At the ML-r²SCAN level, a neutral O vacancy in BaSc2(P2O7)2 (P-1) (O-rich) shows a ΔEf of 4.51 eV.
At the ML-r²SCAN level, a neutral Sn vacancy in TaSn3 (I4/mmm) (Sn-rich) shows a ΔEf of 0.79 eV.
According to ML-r²SCAN, V_Fe^× in BeFe2Si2Ni (Pm) (μ_Fe at the Fe-rich limit) has a ΔEf of 1.13 eV.
According to ML-r2SCAN+U, V_Nb^× in sodium metaniobate (Cmcm) (μ_Nb at the Nb-rich limit) has a ΔEf of 14.44 eV.
According to ML-r²SCAN, V_O^× in Ba2AcNbO6 (C2/m) (μ_O at the O-rich limit) has a ΔEf of 6.44 eV.
According to ML-r²SCAN, a neutral Cu vacancy in MnCu7 (Fm-3m) (Cu-rich) has a ΔEf of 1.06 eV.
At the ML-r²SCAN level, V_O^× in CrO(SO4) (Pnma) (μ_O at the O-rich limit) shows a ΔEf of 1.73 eV.
According to ML-r²SCAN, a neutral Rh vacancy in Ti2NbRh9 (R3m) (Rh-rich) has a ΔEf of 2.43 eV.
According to ML-r²SCAN, a neutral Fe vacancy in FeO2 (Pnnm) (Fe-rich) has a ΔEf of 7.08 eV.
According to ML-r²SCAN, V_Zn^× in Ti5Ir4Zn (P4/mmm) (μ_Zn at the Zn-rich limit) has a ΔEf of 1.35 eV.
At the ML-r²SCAN level, V_O^× in GdIn2O4 (P21/m) (μ_O at the O-rich limit) shows a ΔEf of 3.89 eV.
At the ML-r2SCANh level, V_O^× in Ra2InSbO6 (P212121) (μ_O at the O-rich limit) shows a ΔEf of 3.81 eV.
According to ML-r²SCAN, a neutral Sc vacancy in Sc3TiRh4 (P4/mmm) (Sc-rich) has a ΔEf of 2.63 eV.
According to ML-r²SCAN, V_La^× in LaGa (Cmcm) (μ_La at the La-rich limit) has a ΔEf of 2.95 eV.
At the ML-r²SCAN level, V_Pt^× in TaPtTe3 (P3) (μ_Pt at the Pt-rich limit) shows a ΔEf of 1.33 eV.
According to ML-r2SCAN+rVV10, V_As^× in RuAsSe (P21/c) (μ_As at the As-rich limit) has a ΔEf of 3.39 eV.
According to ML-r²SCAN, V_Co^× in Fe6CoGe (C2/m) (μ_Co at the Co-rich limit) has a ΔEf of 1.77 eV.
At the ML-r²SCAN level, V_Ir^× in Ca6Ir2Al (Immm) (μ_Ir at the Ir-rich limit) shows a ΔEf of 1.16 eV.
According to ML-r²SCAN, V_B^× in Re4Ni3B9Ir2 (F222) (μ_B at the B-rich limit) has a ΔEf of 0.56 eV.
At the ML-r²SCAN level, a neutral Mn vacancy in Mn3Sb2 (I4/mmm) (Mn-rich) shows a ΔEf of 0.46 eV.
According to ML-r²SCAN, a neutral Sr vacancy in Sr2Pd2Bi (Fdd2) (Sr-rich) has a ΔEf of 2.28 eV.
At the ML-r²SCAN level, a neutral Au vacancy in Ti5Ni4Au (P4/mmm) (Au-rich) shows a ΔEf of 1.72 eV.
At the ML-r²SCAN level, V_N^× in C10H5Ag2N3O4 (Cc) (μ_N at the N-rich limit) shows a ΔEf of 1.18 eV.
At the ML-r²SCAN level, V_N^× in CuZn19SnTi19N40 (P1) (μ_N at the N-rich limit) shows a ΔEf of 0.11 eV.